ML estimates for materials that may not exist:

[ML-r2SCAN+rVV10] Lu-B-Si-O-N glass (cation ratio Lu:B:Si = 45:33:22, N/(N+O) = 0.14) (remark: a learned potential made the glass): formation energy = -2.94 eV/atom
[ML-r2SCAN+rVV10] amorphous W59Mg41 oxynitride with 11% N (remark: a learned potential made the glass): formation energy = -2.34 eV/atom
[ML-r2SCAN+rVV10] La-In-O-N glass (cation ratio La:In = 90:10, N/(N+O) = 0.31) (remark: a learned potential made the glass): formation energy = -2.76 eV/atom
[ML-r2SCAN+rVV10] amorphous As18Se46La36 (remark: a learned potential made the glass): formation energy = -1.57 eV/atom
[ML-r2SCAN+rVV10] Al-Si-O-N glass (cation ratio Al:Si = 60:40, N/(N+O) = 0.59) (remark: a learned potential made the glass): formation energy = -1.95 eV/atom
[ML-r2SCAN+rVV10] AlGaWOx glass (Al:Ga:W = 49:40:11) (remark: a learned potential made the glass): formation energy = -2.58 eV/atom
[ML-r2SCAN+rVV10] glassy Al–B (77 at.% Al and 23 at.% B, 1.956 g/cm3) (remark: a learned potential made the glass): formation energy = 0.23 eV/atom
[ML-r2SCAN+rVV10] InMgOx glass (In:Mg = 52:48) (remark: a learned potential made the glass): formation energy = -2.21 eV/atom
[ML-r2SCAN+rVV10] amorphous Ge73Sc17Ti5Al5 oxide (remark: a learned potential made the glass): formation energy = -2.15 eV/atom
[ML-r2SCAN+rVV10] SnZnGaOx glass (Sn:Zn:Ga = 63:21:16) (remark: a learned potential made the glass): formation energy = -1.76 eV/atom
[ML-r2SCAN+rVV10] TiNbGePbOx glass (Ti:Nb:Ge:Pb = 32:29:26:13) (remark: a learned potential made the glass): formation energy = -2.57 eV/atom
[ML-r2SCAN+rVV10] TaZrNbOx glass (Ta:Zr:Nb = 75:21:4) (remark: a learned potential made the glass): formation energy = -3.14 eV/atom
[ML-r2SCAN+rVV10] Si-Al-Zr-O-N glass (cation ratio Si:Al:Zr = 68:23:9, N/(N+O) = 0.22) (remark: a learned potential made the glass): formation energy = -2.58 eV/atom
[ML-r2SCAN+rVV10] Al–Si–Te–Se glass (23 at.% Al, 15 at.% Si, 32 at.% Te and 30 at.% Se) (remark: a learned potential made the glass): formation energy = -0.43 eV/atom
[ML-r2SCAN meta-GGA] glassy Co–Ti–Ta (45 at.% Co, 34 at.% Ti and 21 at.% Ta) (remark: a learned potential made the glass): formation energy = -0.08 eV/atom
[ML-r2SCAN+rVV10] amorphous In36Sn29Ga24Zn11 oxide (remark: a learned potential made the glass): formation energy = -1.81 eV/atom
[ML-r2SCAN+rVV10] amorphous Sb46Ge27Sn27 oxide (remark: a learned potential made the glass): formation energy = -1.58 eV/atom
[ML-r2SCAN+rVV10] amorphous Al79Mo21 oxide (remark: a learned potential made the glass): formation energy = -2.97 eV/atom
[ML-r2SCAN+rVV10] glassy Hf–Mo (86 at.% Hf and 14 at.% Mo, 2.338 g/cm3) (remark: a learned potential made the glass): formation energy = 0.24 eV/atom
[ML-r2SCAN+rVV10] SiBZrOx glass (Si:B:Zr = 75:21:4) (remark: a learned potential made the glass): formation energy = -2.92 eV/atom
[ML-r2SCAN+rVV10] HfTiBiOx glass (Hf:Ti:Bi = 56:40:4) (remark: a learned potential made the glass): formation energy = -3.49 eV/atom
[ML-r2SCAN+rVV10] amorphous Sn80Si13In7 oxide (remark: a learned potential made the glass): formation energy = -1.87 eV/atom
[ML-r2SCAN meta-GGA] Mg–Nb–P glass (26 at.% Mg, 12 at.% Nb and 62 at.% P) (remark: a learned potential made the glass): formation energy = -0.44 eV/atom
[ML-r2SCAN+rVV10] Ge–Si–Te–Se glass (42 at.% Ge, 28 at.% Si, 14 at.% Te and 16 at.% Se) (remark: a learned potential made the glass): formation energy = 0.04 eV/atom
[ML-r2SCAN+rVV10] Ga–Sb–Se glass (10 at.% Ga, 29 at.% Sb and 61 at.% Se) (remark: a learned potential made the glass): formation energy = -0.29 eV/atom
[ML-r2SCAN+rVV10] ZrHfTaOx glass (Zr:Hf:Ta = 46:43:11) (remark: a learned potential made the glass): formation energy = -3.61 eV/atom
[ML-r2SCAN+rVV10] Ge–As–Sb–P glass (31 at.% Ge, 18 at.% As, 43 at.% Sb and 8 at.% P) (remark: a learned potential made the glass): formation energy = 0.14 eV/atom
[ML-r2SCAN+rVV10] amorphous Si74Ca26 oxynitride with 47% N (remark: a learned potential made the glass): formation energy = -2.17 eV/atom
[ML-r2SCAN+rVV10] ZnBiLaOx glass (Zn:Bi:La = 77:15:8) (remark: a learned potential made the glass): formation energy = -1.68 eV/atom
[ML-r2SCAN+rVV10] HfTaOx glass (Hf:Ta = 82:18) (remark: a learned potential made the glass): formation energy = -3.60 eV/atom
[ML-r2SCAN+rVV10] amorphous C46H54 at 1.827 g/cm³ (remark: a learned potential made the glass): formation energy = 0.06 eV/atom
[ML-r2SCAN+rVV10] Si-Mg-O-N glass (cation ratio Si:Mg = 71:29, N/(N+O) = 0.4) (remark: a learned potential made the glass): formation energy = -2.17 eV/atom